Surrogate-model predictions

We ran estimated r2SCAN+rVV10 on Ta₂AlC(0001) (P6₃/mmc)/SrGeTeO₆(11-20) (P312) (remark: this method failed a lab check: work of separation) and found that its work of separation is 4.86 J m⁻².

We ran estimated r2SCAN+rVV10 on Mo(110) on MoSi2(101) (molybdenum disilicide structure) (remark: this method has passed no lab check, and failed one on pairs that react) and found that its work of separation is 4.38 J m⁻².

We ran estimated r2SCAN+rVV10 on AuZn(111) (Pm-3m)/SrSn(010) (Cmcm) and found that its work of separation is 1.61 J m⁻².

When Hf₂Te(001) (C2/m)/K₂PtS₂(011) (Immm) is calculated with estimated r2SCAN+rVV10 (remark: this method failed a lab check: work of separation), the work of separation is 0.53 J m⁻².

We ran estimated r2SCAN+rVV10 on Ni₂B(101) (I4/mcm)/Mo₂N(100) (I4₁/amd) and found that its work of separation is 3.8 J m⁻².

When CdS(11-20) (P6₃mc)/Zr₃GeO₈(001) (I-42m) is calculated with estimated r2SCAN+rVV10, the work of separation is 0.73 J m⁻².

We ran estimated r2SCAN+rVV10 on Na₂HgO₂(001) (I4/mmm)/CaWO₄(001) (I4₁/a) and found that its work of separation is 0.36 J m⁻².

When MgF₂(110) (P4₂/mnm)/BaPbO₃(121) (Imma) is calculated with estimated r2SCAN+rVV10, the work of separation is 0.8 J m⁻².